Rough figures, taken from calculations and perturbed at random.

The entry for the As-on-Si substitution with 6 Ti and 3 Si neighbours in the film of the a-Ti0.50Si0.50-on-Si contact (site 9, sample 1) records the approximate HSE06 (Ansatz, unrelaxed, k points: 2) segregation energy from the bulk as about -0.67 eV.
Modelling the 2D heterostructure PtSSe/MoxW1−xS2 (x = 0.5) with approximate r²SCAN+rVV10 with HSE06 band edges, one finds that the electron barrier from the lower sheet into the upper is about -0.1 eV.
The predicted binding energy (positive if they attract) (O_i(+2) + O_i(+2) → O_i–O_i(+4)) for an oxygen–oxygen defect pair (O_i–O_i) in HfZrO4 (Pc, No. 7, chemically ordered alloy) (remark: the host may rearrange around O_i–O_i(+4); O_i–O_i(+4) may not be converged; the host may rearrange around O_i(+2)), using approximate r2SCAN meta-GGA, is about 0.10 eV.
Question: For ErBi/ZnO (000-1) (remark: this method failed its lab check; 4f levels left out), what is the electron barrier in approximate r²SCAN with HSE06 band edges? Answer: about 0.4 eV.
Approximate r2SCAN meta-GGA predicts the solute-vacancy binding energy (positive if they attract) for vacancy-assisted diffusion of substitutional niobium on rhodium sites in fcc Rh (Fm-3m, No. 225) to be -0.04 eV.
Question: For Al replacing Ga or In at the interface of In0.5Ga0.5As grown on InP(001) (sheet concentration of 1.43×10¹⁴ atoms/cm²), what is the energy relative to the main interface site (in place of In, in the third atomic layer of InP) in approximate r2SCAN meta-GGA? Answer: -0.02 eV.
In this work, the valence offset (film less substrate) for PtAs2 (110)/Mg2GeO4 (110) at the approximate r²SCAN+rVV10 with HSE06 band edges level is about 3.1 eV.
As for the Si/amorphous Ti0.50Si0.50 interface (sample 1) with S in place of Si at site 1 of layer 1 (neighboring atoms: 2 Ti and 4 Si), the segregation energy from the bulk with approximate r²SCAN (VASP, relaxed) comes out at -2.1 eV.
Based on approximate r²SCAN+rVV10 with HSE06 band edges, the conduction offset (film less substrate) for Pnma ThSe2(101) on P3121 Te(10-10) is estimated at -0.66 eV.
We report the approximate r2SCAN meta-GGA segregation energy (from the interior of Al0.25Ga0.75N) for Sn replacing Al or Ga at the interface of Al0.25Ga0.75N grown on GaN(0001) (sheet concentration of 2.85×10¹⁴ atoms/cm²) as 0.00 eV.
